Estimates, from a fitted model

Table. ML-estimated bulk modulus B [GPa].
Al2.01SiO5.56F0.44H0.43 165
Ir2La2O7 179
F5FeHo2NaSe2 68
Bi2FeO4 (space group Fd-3m) 64
SiW2O6 202
Ba0.9Sr0.1VO2.9 162
Cl3FeO9 22.8
CeGa6S2Se9 41.3
I3LiO8 30.8
Sm0.98Gd0.02 37.3
ErH4Na 40.8
B5N7Nb2 178
Pd0.4Ir0.6 281
Rb2MoF6 23.0
ErTi (space group Pm-3m) 63
Ta6.25Ni2.75P4 240
O3Ti 85
Eu6Mo10S39 33.9
SrRhWO6 95
Na2VSe2O 28.4
As3Cl5O2 9.6
TiV2 138
B3FeO6 185
promethium(III) sulfide 84